- MgO(110) covered by Rh(001): ML-r²SCAN+rVV10 with HSE06 band edges barrier height Φ_Bn 3.37 eV
- NaC2IO6(110) slab (No. 205): ML-r2SCAN meta-GGA ionisation energy 7.11 eV
- polar orthorhombic hafnia-type ZrO2(210) covered by W(110): ML-r²SCAN+rVV10 with HSE06 band edges barrier height Φ_Bn 1.70 eV
- monoclinic MgWO4(010) with a tetragonal AlInP2(100) [zincblende (110)] overlayer: ML-r²SCAN+rVV10 (remark: this method failed a lab check) W_sep 0.61 J/m^2